Learned estimates of DFT results for materials that may not exist.

## AmCl2 (P-3m1)
ML-r²SCAN and r²SCAN+rVV10 results
ε∞: 4.08

## Na2Th8(CN2)5N8(01-12) (#166)
ML-r²SCAN results
ionization energy: 3.93 eV

## Sr6Ag5Ta (#71)
ML-r²SCAN results
plasma frequency: 2.78 eV

## amorphous Co85B10Zr5
ML-r²SCAN results
remark: a learned potential made the glass
energy of formation from the elements: 0.04 eV atom⁻¹